Task: estimate the ML-DFT-r2SCAN result for Zr2Te5 (space group C2/m).
Answer: plasma energy 1.73 eV